Approximate values: calculated results with some random noise added.

With exchange and correlation described by approximate HSE06, the solute energy difference (germanium interior minus silicon interior) for In in place of Ge or Si at the interface of Ge on Si(001) (1.69×10¹⁴ per cm²) is -0.42 eV.
Next is vacancy-mediated N diffusion on the O sublattice in α-quartz SiO2 (q = -1) (remark: At the highest saddle the closed shell isn't the lowest electronic state), where approximate r2SCAN puts the upper bound on the 3D migration barrier at 5.19 eV.
For B migration by the interstitial mechanism in Cu (Fm-3m, fcc), we find the approximate r2SCAN migration barrier for 3D diffusion to be 0.9 eV.
For the (2+/+) double donor level above the valence band of C on Si's site next to a vacancy of Si in zinc-blende SiGe (F-43m, an ordered alloy) (remark: C_Si–v_Si(+2) can rearrange into a lower defect; C_Si–v_Si can rearrange into a lower defect; at or just beyond a band edge in HSE06), approximate r2SCAN yields 0.0 eV.
Going by approximate r2SCAN, the minimum computed energy of the pair at 4.6 Å relative to the pair at its shortest separation (total charge 0) for a B–P defect pair (BGe–PSi) in zinc-blende SiGe (an ordered alloy) should be -0.09 eV.
Approximate HSE06 predicts the pair binding energy (neutral pair from neutral constituents, isolated defects minus complex) for Al on Ge's site next to Ga on Ge's site in rutile GeO2 (P42/mnm) to be 0.2 eV.
[approximate r2SCAN] The pair binding energy (Cl_Te⁺ + P_Te⁻ ⇌ (Cl_Te-P_Te)⁰, isolated defects minus complex) for a Cl–P defect pair (ClTe–PTe) in cubic ZnTe is about 0.46 eV.
We report the approximate r2SCAN+rVV10 with HSE06 band edges valence-band offset (HfS2 minus Sb2Te2Se) for 1L-Sb2Te2Se/1L-HfS2 (remark: this method failed a lab check: barrier for holes) as about -1.7 eV.
We consider interfacial C occupying As or P lattice sites in the In0.5Al0.5As/InP(001) heterostructure (0.72×10¹⁴ per cm²), for which the approximate r2SCAN segregation energy from bulk InP is about -0.3 eV.
This section concerns trigonal Cs2PtC2(10-10)/orthorhombic SrCO3(100), whose valence-band offset (Cs2PtC2 minus SrCO3) in approximate r2SCAN+rVV10 with HSE06 band edges is 5.33 eV.
System: amorphous Lu0.7Hf0.3O1.65 on Si (remark: a learned potential made the glass; this method failed its lab check); functional: approximate r2SCAN with hybrid band edges; conduction band offset (barrier for electrons): about 1.45 eV.
For the migration barrier E_m in the [0 0 1] direction of He_i migration in rutile GeO2 (q = 0), approximate r2SCAN yields 0.2 eV.
Entry for orthorhombic V3B4(110)/face-centered cubic Ag(100): approximate r2SCAN+rVV10 ideal work of separation = 2.3 J/m².
The pair binding energy (neutral pair from neutral constituents, isolated defects minus complex) obtained with approximate HSE06 for an Au–N defect pair (AuSi–NSi) in c-Si is about 1.7 eV.
The entry for O on As's site next to a vacancy of Al in zinc-blende AlAs (F-43m) (remark: v_Al can rearrange into a lower defect) records the approximate HSE06 pair binding energy (O_As⁺ + V_Al³⁻ ⇌ (O_As-V_Al)²⁻, isolated defects minus complex) as about 2.8 eV.
For a vacancy–H defect pair (V_Ga–H_i) in InGaZnO4 (P2/m, No. 10, an ordered alloy) (remark: the host may rearrange around v_Ga–H_i(+1); the host may rearrange around v_Ga–H_i(0)), the metastable donor ionization energy (+/0) expected from approximate HSE06 is 2.09 eV.
With approximate HSE06, the metastable (-/2-) double acceptor level below the conduction band for Mg on Al's site next to Si on Al's site in θ-Al2O3 (C2/m) is 0.15 eV.
